Machine-learning estimates, not calculations

crystal & functional & remark & result \\
\hline
Pm$\bar{3}$m VIr$_3$ (110)/R$\bar{3}$ BiI$_3$ (01$\bar{1}$2) interface & estimated r2SCAN+rVV10 & this method failed a lab check: work of separation & ideal work of separation (W$_{sep}$) 2.03 J/m^2 \\
I4/mmm Hf$_3$Te$_2$ (001)/Pm$\bar{3}$m FeNi$_3$ (111) interface & estimated r2SCAN+rVV10 & - & ideal work of separation (W$_{sep}$) 1.19 J/m^2 \\
P6$_3$/mmc Tb (0001)/P$\bar{3}$m1 PtSe$_2$ (0001) interface & estimated r2SCAN+rVV10 & - & ideal work of separation (W$_{sep}$) 2.44 J/m^2 \\
P4/nmm TaMoN (001)/Im$\bar{3}$m Na (100) interface & estimated r2SCAN+rVV10 & - & ideal work of separation (W$_{sep}$) 0.72 J/m^2 \\
Fd$\bar{3}$m LaRh$_2$ (100)/Fm$\bar{3}$m Cu (110) interface & estimated r2SCAN+rVV10 & - & ideal work of separation (W$_{sep}$) 2.75 J/m^2 \\
Pna21 MgGeN2(100) on Fm-3m CaO(100) & estimated r2SCAN+rVV10 & - & ideal work of separation (W$_{sep}$) 1.24 J/m^2 \\
P6$_2$22 NbGe$_2$ (10$\bar{1}$0)/P2$_1$3 PdGa (100) interface & estimated r2SCAN+rVV10 & - & ideal work of separation (W$_{sep}$) 2.5 J/m^2 \\
I4/mcm Ta2Si(101) on Pm-3m TiRe(111) & estimated r2SCAN+rVV10 & - & ideal work of separation (W$_{sep}$) 5.49 J/m^2 \\
Im-3m Nb(100) on P63/mmc Tc(0001) & estimated r2SCAN+rVV10 & - & ideal work of separation (W$_{sep}$) 4.7 J/m^2 \\
P4132 Ta3Al2C(100) on Fm-3m Ni(100) & estimated r2SCAN+rVV10 & - & ideal work of separation (W$_{sep}$) 4.76 J/m^2 \\
Fd$\bar{3}$m HfW$_2$ (100)/Cmcm ScGe (111) interface & estimated r2SCAN+rVV10 & - & ideal work of separation (W$_{sep}$) 3.85 J/m^2 \\
Fd$\bar{3}$m Ti$_2$C (111)/P$\bar{3}$m1 La$_2$O$_2$Se (0001) interface & estimated r2SCAN+rVV10 & this method failed a lab check: work of separation & ideal work of separation (W$_{sep}$) 2.17 J/m^2 \\
La (111)–SiC (10$\bar{1}$0) (4H structure) interface & estimated r2SCAN+rVV10 & this method failed its lab check & separation work 3.33 J/m^2 \\
I4/mcm Hf2Ge(211) on I4/m Ti5Te4(110) & estimated r2SCAN+rVV10 & - & ideal work of separation (W$_{sep}$) 1.53 J/m^2 \\
Fm-3m Ac(100) on P21/m Ir4Si5(001) & estimated r2SCAN+rVV10 & - & ideal work of separation (W$_{sep}$) 2.63 J/m^2 \\
Pnma GeSe(100) on R-3c MgCO3(10-14) & estimated r2SCAN+rVV10 & - & ideal work of separation (W$_{sep}$) 0.32 J/m^2 \\
P2$_1$/c Pd$_7$Se$_2$ (001)/P4/mmm FePt (001) interface & estimated r2SCAN+rVV10 & - & ideal work of separation (W$_{sep}$) 3.69 J/m^2 \\
Pm$\bar{3}$m YbPd (111)/P2$_1$/c MoO$_2$ (100) interface & estimated r2SCAN+rVV10 & - & ideal work of separation (W$_{sep}$) 1.77 J/m^2 \\
P6$_3$/mmc Ti$_2$GaN (0001)/Fm$\bar{3}$m Li$_3$Sb (110) interface & estimated r2SCAN+rVV10 & this method failed a lab check: work of separation & ideal work of separation (W$_{sep}$) 2.17 J/m^2 \\
Cmcm Fe$_3$Al$_2$Si$_4$ (010)/I4$_1$/a SrMoO$_4$ (101) interface & estimated r2SCAN+rVV10 & this method failed a lab check: work of separation & ideal work of separation (W$_{sep}$) 1.08 J/m^2 \\
Fm-3m Cu(100) on Cmcm InBr(110) & estimated r2SCAN+rVV10 & this method failed a lab check: work of separation & ideal work of separation (W$_{sep}$) 0.93 J/m^2 \\
Pm$\bar{3}$m TbMg (110)/Pm$\bar{3}$m NdCd (100) interface & estimated r2SCAN+rVV10 & - & ideal work of separation (W$_{sep}$) 1.84 J/m^2 \\
P6/mmm VB$_2$ (10$\bar{1}$2)/Fm$\bar{3}$m TaN (100) interface & estimated r2SCAN+rVV10 & - & ideal work of separation (W$_{sep}$) 4.6 J/m^2 \\
P4/mbm RbAlF$_4$ (001)/P$\bar{3}$m1 CaMg$_2$As$_2$ (0001) interface & estimated r2SCAN+rVV10 & - & ideal work of separation (W$_{sep}$) 0.22 J/m^2 \\